Predictions of a model fitted to DFT

- Mg2CoH5 (I4mm): ML-r2SCAN meta-GGA hole mass 1.12 m₀
- In2GaAlSe6 (C2/c, monoclinic): ML-HSE06 hybrid DFT estimated Eg 1.79 eV
- titanium disilicide (010) (Cmcm) contact to trigonal germanium dioxide (10-10), fit 2: ML-r²SCAN+rVV10 with HSE06 band edges (remark: this method failed a lab check) electron barrier height 0.93 eV
- Si0.78125Ge0.21875/Si0.875Sn0.125 heterojunction grown on Si0.5Ge0.5(001): ML-HSE06 with spin–orbit coupling (remark: this method failed a lab check) conduction-band edge of the second layer above that of the first layer 0.09 eV